Surrogate-model predictions

At the ML-estimated r2SCAN+rVV10 level, orthorhombic Ru2Si(010) grown on monoclinic bismuth diselenide (100) (remark: this method failed a lab check: work of separation) shows a separation work of 2.27 J/m2.

According to ML-estimated r2SCAN+rVV10, body-centered tetragonal indium(101) grown on hexagonal tungsten carbide (10-11) has a separation work of 2.48 J/m2.

According to ML-estimated r2SCAN+rVV10, Cmcm HfSi2(001) on P6/mmm LaCu2(0001) has a separation work of 2.98 J/m2.

At the ML-estimated r2SCAN+rVV10 level, P6/mmm CoSn(10-10) on Pbcn CaNb2O6(100) (remark: this method failed a lab check: work of separation) shows a separation work of 0.66 J/m2.

At the ML-estimated r2SCAN+rVV10 level, hexagonal hafnium(10-11) grown on orthorhombic Hf3AlN(001) shows a separation work of 4.42 J/m2.

At the ML-estimated r2SCAN+rVV10 level, rhombohedral BiAlO3(11-20) grown on orthorhombic lanthanum gallate (100) shows a separation work of 3.05 J/m2.

At the ML-estimated r2SCAN+rVV10 level, Td-WTe2(001) grown on cubic zinc selenide (110) (remark: this method failed a lab check: work of separation) shows a separation work of 0.23 J/m2.

At the ML-estimated r2SCAN+rVV10 level, orthorhombic barium hydride (001) grown on α-BaCu2S2(101) shows a separation work of 1.04 J/m2.

At the ML-estimated r2SCAN+rVV10 level, cubic LaPd3(100) grown on zinc-blende aluminum antimonide (110) (remark: this method failed a lab check: work of separation) shows a separation work of 2.56 J/m2.

At the ML-estimated r2SCAN+rVV10 level, rhombohedral nickel(II) sulfide (11-20) grown on rhombohedral aluminum fluoride (11-20) (remark: this method failed a lab check: work of separation) shows a separation work of 0.29 J/m2.

According to ML-estimated r2SCAN+rVV10, Im-3m Fe(110) on I4/mcm V5Si3(101) has a separation work of 4.68 J/m2.

At the ML-estimated r2SCAN+rVV10 level, Cmcm CaAg(001) on P-3m1 Sc2C(0001) shows a separation work of 1.74 J/m2.